the Zr$_5$Ge$_3$/N-terminated diamond(110) interface was studied in ML-r2SCAN with HSE06 band edges (remark: this method failed a lab check), where its electron injection barrier equals 2.70 eV. a Fe(110) (Im-3m)/Bi$_{12}$GeO$_{20}$(110) (I23) stack was studied in ML-r2SCAN+rVV10 with HSE06 band edges (remark: this method failed a lab check), where its electron injection barrier equals 1.26 eV. Within ML-r2SCAN with HSE06 band edges, Ge substituting for In in InGa$_2$N$_3$ in Cmc2$_1$ (remark: further charges may be stable) is found to have an acceptor ionization energy (0/-) of 2.69 eV. amorphous (Ti$_{0.58}$Si$_{0.42}$)O$_2$ was studied in ML-r2SCAN with HSE06's shift (remark: a learned potential made the glass; this method failed a lab check), where its predicted Tauc band gap equals 4.40 eV. Within ML-r2SCAN+rVV10, AmBrSe in Pnma is found to have an enthalpy of formation of -1.87 eV per atom. LiSr$_4$BiTe$_3$ in Pnma was studied in ML-r2SCAN+rVV10, where its bulk modulus B$_0$ equals 33.5 GPa. Within ML-r2SCAN+rVV10, bilayer ZrTiS4 (remark: this method failed a lab check) is found to have an interfacial work of separation of 0.296 J/m². Cr substituting for Ga in Ag$_2$GaAlS$_4$ in I-4 was studied in ML-HSE06 (remark: further charges may be stable), where its acceptor ionization energy (0/-) equals 1.56 eV. Within ML-r2SCAN, amorphous SiO$_2$/HfO$_2$ with a mixed-oxide dipole layer (75% Pr, 25% Ca) (remark: a learned potential made the glass; this method failed a lab check; the HfO2 is largely crystalline) is found to have a ΔVt of -0.716 V. Within ML-r2SCAN, SnVIr(211) surface in Imma is found to have a vacuum work function of 4.39 eV. Within ML-r2SCAN, a-HfO$_2$ covered by crystalline Ta$_3$ZrC$_4$ (remark: a learned potential made the glass; this method failed a lab check) is found to have an effective work function of the metal on the dielectric of 3.89 eV. KNbO$_3$/KTa$_{0.5}$Nb$_{0.5}$O$_3$ on KTa$_{0.5}$Nb$_{0.5}$O$_3$(001) was studied in an ML model of a dielectric-dependent hybrid + spin-orbit coupling (remark: this method failed a lab check), where its valence band discontinuity ΔE$_v$ (positive if higher in KNbO$_3$) equals 0.10 eV. Within ML-r2SCAN, Nb$_3$Al$_2$Ga$_9$Co$_2$ in Pm-3 is found to have a predicted bandgap of 0.00 eV. Er(AsO3)3 in P21/c was studied in ML-r2SCAN+rVV10, where its rigidity modulus equals 33.8 GPa. Within ML-r2SCAN+rVV10 with HSE06 band edges, C2/c CaGa4O7(20-1) on I4/mmm Ba4As2O(001) is found to have a valence band discontinuity ΔE$_v$ (positive if higher in CaGa$_4$O$_7$) of -3.50 eV. Within ML-r2SCAN, CuSbCr4Se8 in F-43m is found to have a bulk modulus B$_0$ of 71 GPa. KLaS$_2$(10-14) (R-3m)/Cu$_2$GeSe$_3$(010) (Cc) was studied in ML-r2SCAN+rVV10 with HSE06 band edges, where its valence band discontinuity ΔE$_v$ (positive if higher in KLaS$_2$) equals -1.54 eV. Within ML-r2SCAN, Li$_4$Si$_3$Se$_8$ in C2/m is found to have a predicted bandgap of 2.44 eV. Within ML-r2SCAN, cesium indium pyrophosphate in P2$_1$/c (remark: without LO-TO splitting) is found to have a top zone-centre optical mode of 1232 cm⁻¹. Within ML-HSE06, Te on Al's site in NiAl2Te4 in P21 (remark: further charges may be stable) is found to have a (+/0) defect level above the top of the valence band of 0.45 eV. Within ML-r2SCAN, amorphous Te$_{32.1}$La$_{6.1}$O$_{38.3}$N$_{23.5}$ (remark: a learned potential made the glass) is found to have a low-frequency dielectric constant of 21.1. Within ML-r2SCAN+rVV10 with HSE06 band edges, P63/mmc Be(0001) on I4/mmm Ba4As2O(001) (remark: this method failed a lab check) is found to have an electron injection barrier of 0.63 eV. CdSe(111)A (F-43m)/CaCd$_2$Sb$_2$(0001) (P-3m1) was studied in ML-r2SCAN+rVV10 with HSE06 band edges, where its valence band discontinuity ΔE$_v$ (positive if higher in CdSe) equals -1.27 eV. A neutral missing N atom in Hf$_4$Mg$_3$TaN$_9$ in I4$_1$/amd (N-rich conditions) was studied in ML-r2SCAN, where its defect formation enthalpy ΔH$_f$ equals 2.94 eV.